Estimated by a model fitted to DFT

[ML-HSE06] zinc-blende InP (F-43m), K on In's site next to Y on In's site (remark: shallow levels aren't counted): transition level above valence band (-1/-2) = 0.58 eV
[ML-predicted HSE06] c-silicon, Cu_i–Cu_i pair (remark: shallow levels aren't counted): transition level above valence band (+1/0) = 0.67 eV
[estimated HSE06] wurtzite aluminum nitride, V_Al–As_N pair (remark: shallow levels aren't counted): transition level above valence band (+3/+2) = 1.22 eV
[ML-HSE06] monoclinic HfO2 (P21/c), interstitial Cr next to interstitial O (remark: shallow levels aren't counted): transition level above valence band (+1/0) = 2.56 eV
[estimated HSE06] cubic yttria, Ti_Y–Cl_O pair (remark: shallow levels aren't counted): transition level above valence band (+1/0) = 4.57 eV
[ML-HSE06] rutile germania, Sb_Ge–Ca_Ge pair (remark: shallow levels aren't counted): transition level above valence band (0/-1) = 0.96 eV
[surrogate HSE06] wurtzite GaN (P63mc), As on Ga's site next to interstitial C (remark: shallow levels aren't counted): transition level above valence band (+3/+2) = 0.45 eV
[estimated HSE06] ZB gallium(III) arsenide, Te_As–Ta_Ga pair (remark: shallow levels aren't counted): transition level above valence band (+3/+2) = 0.13 eV